To the reader: each result here is what a machine-learned model estimates the named functional would give, not a calculation or measurement. Some random noise has been added.

For the relaxed separation work (lower of the values for leaving the impurity on the film or on the substrate) for the Zr(0001)/Ti-ended aluminium diboride-type TiB2(0001) boundary decorated with 1 ML of Si (remark: this method has passed no lab check, and failed one on pairs that react), the surrogate r2SCAN+rVV10 value is 4.79 J/m2.
Within the surrogate r2SCAN+rVV10 approximation, the relaxed work of separation for Rh(111) in contact with O-ended PdCoO2(0001) (delafossite structure) across an interface containing S at 0.57 monolayer coverage (remark: this method has passed no lab check, and failed one on pairs that react) takes the value about 0.6 J/m2.
The relaxed adhesion energy (work per area to split the interface, minimized over which surface keeps the impurity) for Bi(0001) bonded to ruthenium diboride-type OsB2(110) with 1.3e15 atoms/cm² of S in between (remark: this method has passed no lab check, and failed one on pairs that react), according to surrogate r2SCAN+rVV10, is 0.4 J/m².
Entry for the In(101)/LiNbO3(11-20) (lithium niobate structure) boundary decorated with H at 13.5 atoms per nm² (remark: this method failed a lab check: a work of adhesion's change between two substrates): surrogate r2SCAN+rVV10 relaxed adhesion energy (work per area to split the interface, minimized over which surface keeps the impurity) = about 0.36 J/m2.
Method: surrogate r2SCAN+rVV10; property: interfacial work of separation (both surfaces relaxed, impurity retained by the one that binds it more strongly); structure: Rh(111) on rutile-type MgF2(101) with a sheet density of 1.1e15 H atoms per cm² between them (remark: this method failed a lab check: a work of adhesion's change between two substrates); value: 0.45 J/m2.
In the case of Au(111) on Sr-ended cubic perovskite-type SrVO3(001) with Al at 0.25 monolayer coverage where the two meet (remark: not checked against measurements), the relaxed adhesion energy (work per area to split the interface, minimized over which surface keeps the impurity) from surrogate r2SCAN is 1.1 J/m2.
For the Na(110)-on-litharge-type SnO(001) interface carrying an amount of Cl equivalent to 1 ML (remark: this method failed a lab check: a work of adhesion's change between two substrates), we find the surrogate r2SCAN+rVV10 relaxed work of separation (impurity left on the energetically preferred surface) to be 0.3 J/m².
Question: For Sb(0001) deposited over Ti at a dose of 1.3e15 cm^-2 on X1 oxyorthosilicate-type La2SiO5(100) (remark: this method failed a lab check: a work of adhesion's change between two substrates), what is the separation energy per unit area (after relaxation, impurity kept on the side that minimizes the energy) in surrogate r2SCAN+rVV10? Answer: 0.3 J/m².
The surrogate r2SCAN+rVV10 relaxed interfacial work of separation for Ga(010)/molybdenum disilicide-type WSi2(101) with 3.7 atoms of S per square nanometre between film and substrate (remark: this method has passed no lab check, and failed one on pairs that react) is about 1.4 J/m².
Going by surrogate r2SCAN, the work of separation (relaxed, with the impurity staying on whichever surface gives the lower energy) for a layer of TiN(001) on a substrate of molybdenum disilicide-type WSi2(001) with O impurities at 4.9e14 cm⁻² sandwiched between them (remark: not checked against measurements) should be 1.36 J/m2.
The surrogate r2SCAN+rVV10 functional places the relaxed adhesion energy (work per area to split the interface, minimized over which surface keeps the impurity) for the K(110)/tungsten carbide-type MoC(10-11) interface with Al at 11.6 atoms per nm² (remark: this method has passed no lab check, and failed one on pairs that react) at 1.06 J/m².
